ML estimates for possibly hypothetical materials.

When the (103) surface plane of LaScMgZn (space group P4mm, #99) is calculated with ML-r2SCAN, the E_vac − E_F is 3.37 eV.